# Output of a DFT surrogate for materials that may not exist

We ran ML-r2SCAN+rVV10 on Sr4As2O(110) covered by Al(100) (remark: this method failed a lab check) and found that its work of separation is 0.84 J/m².

We ran ML-r2SCAN+rVV10 with HSE06 band edges on CdTe(110) covered by BaPdS2(110) and found that its valence offset (film less substrate) is -0.15 eV.

When the c-BN(001)/MoIr3 interface is calculated with ML-r2SCAN with HSE06 band edges (remark: this method failed a lab check), the electron barrier is 3.56 eV.

When the TaN(110)/monolayer ZrS3 junction is calculated with ML-r2SCAN+rVV10, the unrelaxed work of separation is 4.91 J/m².

We ran ML-r2SCAN on a (10-12)-oriented Zr3Tc2Au surface [P-3m1, #164] and found that its surface energy is 2.04 J/m2.

When SrCuScSe2S [Cmcm, #63] is calculated with ML-HSE06, the electronic permittivity is 6.86.

We ran ML-r2SCAN on RhPd2Cu9 [P4/mmm, #123] and found that its shear modulus is 56 GPa.

When a (101)-oriented V18Cr6Ga7Ni2 surface [Amm2, #38] is calculated with ML-r2SCAN, the work function is 4.10 eV.

When ScIr3Te2 [P-3m1, #164] is calculated with ML-r2SCAN+D4, the predicted band gap is 0.00 eV.

We ran ML-HSE06 on Fr2PbF6 [P-3m1, #164] and found that its electronic permittivity is 2.35.

When the GaN(000-1)/PtSb interface is calculated with ML-r2SCAN, the interface energy is 1.48 J/m².

When Rh(001) on BaO-ended BaTiO3(001) (cubic perovskite structure) is calculated with ML-r2SCAN+rVV10 with HSE06 band edges, the electron barrier is 1.50 eV.